Values estimated by a neural network for possibly hypothetical materials:

Q: What does ML-r2SCAN give for a (111) slab of orthorhombic Be2MgSe3 [Fdd2]?
A: The ionization energy is 6.1 eV.

Task: estimate the ML-r2SCAN result for a (0001) slab of triclinic CsLi3O4Si [P-1].
Answer: ionization energy 3.6 eV

Task: estimate the ML-r²SCAN+rVV10 result for the (102) surface of Tl3PbBr5 [P41].
Answer: ionization energy 6.1 eV

Q: What does ML-r²SCAN+rVV10 give for a (100) slab of triclinic Ag6Cl9CsFr2 [P-1]?
A: The ionization energy is 5.4 eV.

Q: What does ML-r²SCAN+rVV10 give for a (0001) slab of trigonal Cu2I6Th [P-3]?
A: The ionization energy is 5.9 eV.

Task: estimate the ML-r²SCAN+U result for a (001) slab of monoclinic Ag3Cu3LiO8W [Pm].
Answer: ionization energy 5.0 eV

Task: estimate the ML-r2SCAN result for a (100) slab of monoclinic ClCs2HO [P2_1/m].
Answer: ionization energy 4.8 eV

Task: estimate the ML-r2SCAN result for a (021) slab of orthorhombic Se2Sn [Pbca].
Answer: ionization energy 5.3 eV

Task: estimate the ML-PBEsol result for the (131) surface of Zr4O5N2 [C2/m].
Answer: ionization energy 5.5 eV

Task: estimate the ML-r²SCAN+rVV10 result for a (100) slab of monoclinic Bi2Na3Se6Y [C2/m].
Answer: ionization energy 5.1 eV

Task: estimate the ML-r2SCAN result for a (210) slab of orthorhombic Ho3LaO10Si2 [Pnma] (remark: 4f levels left out).
Answer: ionization energy 6.3 eV

Task: estimate the ML-r2SCAN result for a (110) slab of monoclinic Cd2Se7Ta2 [C2/m].
Answer: ionization energy 5.9 eV

Task: estimate the ML-r²SCAN+rVV10 result for a (001) slab of cubic MgNpO6Ra2 [Fm-3m].
Answer: ionization energy 3.5 eV

Q: What does ML-r2SCAN give for the (112) surface of NaN3 [I4/mcm]?
A: The ionization energy is 5.4 eV.

Q: What does ML-r²SCAN+rVV10 give for the (001) surface of Hg2Mg2TeS3 [P1]?
A: The ionization energy is 6.0 eV.

Task: estimate the ML-r²SCAN+rVV10 result for the (01-1) surface of K4Rh2O5 [P-1].
Answer: ionization energy 2.2 eV

Q: What does ML-PBEsol give for a (231) slab of tetragonal Ca2O12PbSi4 [I4/m]?
A: The ionization energy is 6.3 eV.

Task: estimate the ML-r²SCAN+rVV10 result for a (0001) slab of hexagonal BiLiSr2Te [P6_3/mmc].
Answer: ionization energy 3.6 eV

Task: estimate the ML-r2SCAN result for the (110) surface of BeHfN2 [Pna21].
Answer: ionization energy 4.7 eV

Task: estimate the ML-r²SCAN+rVV10 result for a (001) slab of tetragonal F10Hg4Sr [I4/m].
Answer: ionization energy 8.0 eV

Q: What does ML-r2SCAN give for a (210) slab of orthorhombic HfO5Y2 [Pnma]?
A: The ionization energy is 6.4 eV.

Q: What does ML-r2SCAN give for the (001) surface of Rb2SnW3O12 [C2]?
A: The ionization energy is 6.3 eV.

Q: What does ML-r2SCAN give for a (010) slab of monoclinic AcCa2O6Sb [Pc]?
A: The ionization energy is 5.7 eV.

Q: What does ML-r²SCAN+rVV10 give for a (01-15) slab of rhombohedral Ge2K10O30Pb3Se10 [R-3m]?
A: The ionization energy is 4.9 eV.

Task: estimate the ML-r²SCAN+rVV10 result for a (110) slab of tetragonal AgInS3Zn [I-42d].
Answer: ionization energy 6.1 eV

Task: estimate the ML-r²SCAN+rVV10 result for a (10-1) slab of monoclinic BeBi2S2Se2 [P2_1/m].
Answer: ionization energy 5.3 eV

Task: estimate the ML-r2SCAN result for a (22-1) slab of monoclinic BeP4Ra2Zn3 [C2/m].
Answer: ionization energy 3.5 eV

Task: estimate the ML-r²SCAN+D4 result for a (111) slab of cubic Cl15K7Np2 [Pm-3m].
Answer: ionization energy 5.8 eV

Q: What does ML-r2SCAN give for a (100) slab of cubic FeO2Rb [P2_13]?
A: The ionization energy is 3.5 eV.

Q: What does ML-r2SCAN give for a (100) slab of tetragonal Ge15Si8Te [P-42m]?
A: The ionization energy is 4.9 eV.

Task: estimate the ML-r²SCAN+D4 result for a (0001) slab of trigonal As2Te3 [P-3c1].
Answer: ionization energy 5.0 eV

Q: What does ML-r2SCAN give for a (010) slab of orthorhombic F2GaORb [Pbcm]?
A: The ionization energy is 5.7 eV.